Values estimated by a neural network for real and hypothetical materials (not first-principles results).

Within ML-r2SCAN+U, CuZn2TeO6 [P1, no. 1] is found to have an average electron effective mass of 8.2 m₀.
Within ML-r2SCAN+U, Ti3InW2F17 [P63/mmc, no. 194] is found to have an average electron effective mass of 23.6 m₀.
O32H16Cl2GeN8 [P-1, no. 2] was studied in ML-r2SCAN+rVV10, where its average electron effective mass equals 19.5 m₀.
Ag2HgSnTe2Se2 [C2, no. 5] was studied in ML-r2SCAN+rVV10, where its average electron effective mass equals 0.062 m₀.